Estimated by a model fitted to DFT

crystal & theory & W_sep [J/m²] \\
\hline
film of cubic CoCr2O4 (111) on cuprite Cu2O (111) & ML-estimated r²SCAN+rVV10 & 1.4 \\